A fitted model's guesses for real and hypothetical materials (not simulated directly):

Crystal, Space group, Functional, Result
tetragonal Be36Nb3Ta8Mg2C30, #123, ML-PBEsol, density of states at the Fermi level 0.110 per eV per atom
Ta3Bi, Pm-3n, ML-r2SCAN, vibrational free energy at 298 K -40 meV per atom
monoclinic NbScLaLiO6, #12, ML-HSE06, V/N 12.2 Å³ per atom
triclinic PdIn7AlMg2, #2, ML-r2SCAN, reflectance at a wavelength of 650 nm 82.4 %